# Learned estimates of DFT results for possibly hypothetical materials (not simulated directly)

| Formula | Symmetry | Method | Bulk modulus [GPa] |
|---|---|---|---|
| Ba6ScAl4IrO15 | C2/m, no. 12 | ML-r²SCAN | 110 |
| Sr4Mg2Zn3Sb2P8 | Ibam, no. 72 | ML-r²SCAN+rVV10 | 55 |